These calculated values have been blurred a little, so none is exact.

Note on C on O's site in α-Al2O3 (R-3c): (1-/2-) double acceptor level below the conduction band with approximate HSE06 is 2.70 eV.
Going by approximate HSE06, the (2+/1+) double donor level below the conduction band for C on O's site next to C on O's site in monoclinic HfO2 (P21/c) (remark: a level of C_O–C_O may be missing) should be 1.80 eV.
Within the approximate HSE06 approximation, the (0/2-) transition level below the conduction band for a hydrogen–zinc defect pair (Hᵢ–Zn_{Al}) in wurtzite aluminum nitride takes the value about 1.1 eV.
Entry for a silicon–lithium defect pair (Si_{Al}–Li_{Al}) in 2H-aluminum nitride: approximate HSE06 (1+/0) donor level below the conduction band = 4.6 eV.
Estimated (1-/2-) double acceptor level below the conduction band for an yttrium–titanium defect pair (Y_{Zr}–Ti_{Hf}) in HZO (Pc, chemically ordered alloy) (approximate HSE06): 1.9 eV.
If approximate HSE06 is used for a vacancy–tantalum defect pair (V_{Zr}–Ta_{Hf}) in HZO (Pc, chemically ordered alloy) (remark: the host may rearrange around Ta_Hf–v_Zr(0); Ta_Hf–v_Zr can rearrange into a lower defect), the resulting (0/1-) acceptor level below the conduction band is about 3.99 eV.
System: a nitrogen–chlorine defect pair (N_{O}–Cl_{O}) in α-aluminium oxide (R-3c) (remark: the host may rearrange around Cl_O–N_O(-2); at or just beyond a band edge in HSE06); functional: approximate PBE0; (0/2-) transition level below the conduction band: 0.43 eV.
Modelling Mg on B's site next to Si on B's site in h-BN (P63/mmc) with approximate HSE06, one finds that the (1+/0) donor level below the conduction band is 3.98 eV.
Going by approximate HSE06, the (2-/3-) triple acceptor level below the conduction band for a zirconium–hafnium defect pair (Zr_{Al}–Hf_{Al}) in alpha-aluminium oxide (remark: some electrons of Hf_Al–Zr_Al(-3) may be the host's own) should be -0.1 eV.
Approximate HSE06 | a vacancy–fluorine defect pair (V_{Ti}–F_{O}) in tetragonal strontium titanium oxide (remark: sensitive to the host's soft mode; the perfect host can distort, which the reference lacks; the host may rearrange around F_O–v_Ti(+1); F_O–v_Ti can rearrange into a lower defect) | (1+/3-) transition level below the conduction band | 2.33 eV
Turning to Cl on S's site next to a vacancy of S in zinc-blende ZnS (F-43m) (remark: the host may rearrange around Cl_S–v_S(0); the host may rearrange around Cl_S–v_S(-1)), the approximate HSE06 (0/1-) acceptor level below the conduction band amounts to 0.6 eV.
As for a vacancy–phosphorus defect pair (V_{Si}–P_{Si}) in zircon (ZrSiO₄) (remark: P_Si–v_Si(+1) can rearrange into a lower defect; the host may rearrange around P_Si–v_Si(+1); P_Si–v_Si can rearrange into a lower defect), the (1+/0) donor level below the conduction band with approximate HSE06 comes out at about 5.11 eV.
For a hydrogen–hydrogen defect pair (Hᵢ–Hᵢ) in zircon-type ZrSiO₄, we find the approximate HSE06 (0/2-) transition level below the conduction band to be about 1.16 eV.
